Neural-network predictions for materials that may not exist (not first-principles results).

amorphous Mg0.8Ga0.2O1.1 on GaN by ML-r2SCAN with hybrid band edges (remark: a learned potential made the glass; this method failed a lab check) → electron barrier 0.73 eV